Estimated by a model fitted to DFT

compound; functional; work of interfacial separation [J m-2]
Pm-3m MgAu(100) on P63/mmc Hf(0001); ML-predicted r2SCAN+rVV10; 3.39
Pm-3m TlBr(110) on P4mm BaTiO3(110); ML-predicted r2SCAN+rVV10; 0.86
film of K(110) [Im-3m] on ScB12(110) [Fm-3m]; ML-predicted r2SCAN+rVV10; 1.54
film of GdScO3(001) [Pnma] on Ge(100) [Fd-3m]; ML-predicted r2SCAN+rVV10; 1.22